These calculated values have been blurred a little, so none is exact.

Using approximate r²SCAN, we find that the E_rel (lowest found at r = 4.63 Å, q = -2, zero at the nearest pair) for a carbon atom occupying an oxygen lattice site next to a titanium atom occupying a zirconium lattice site (C(O)–Ti(Zr)) in monoclinic ZrO2 (P21/c) is 0.4 eV.
The E_rel (lowest found at r = 4.01 Å, q = 0, zero at the nearest pair) obtained with approximate r²SCAN for Ga on Ge's site next to P on Ge's site in diamond-cubic Ge (Fd-3m) is 0.18 eV.
System: a magnesium atom occupying a scandium lattice site next to a nitrogen atom occupying an oxygen lattice site (Mg(Sc)–N(O)) in cubic Sc2O3 (Ia-3); functional: approximate r²SCAN; E_rel (lowest found at r = 4.41 Å, q = -2, zero at the nearest pair): -0.46 eV.
Here the E_rel (lowest found at r = 4.34 Å, q = +2, zero at the nearest pair) for a gallium atom occupying an indium lattice site next to an oxygen monovacancy (Ga(In)–V(O)) in bixbyite In2O3 is given by approximate r²SCAN as 0.60 eV.
In this work, the E_rel (lowest found at r = 4.51 Å, q = -1, zero at the nearest pair) for an aluminum atom occupying a gallium lattice site next to a zinc-on-gallium antisite defect (Al(Ga)–Zn(Ga)) in InGaZnO4 (P2/m, chemically ordered alloy) at the approximate r²SCAN level is about -0.19 eV.
Density functional theory with approximate r²SCAN puts the E_rel (lowest found at r = 5.91 Å, q = -2, zero at the nearest pair) for Be on In's site next to Mg on In's site in zinc-blende InP (F-43m) at -0.10 eV.
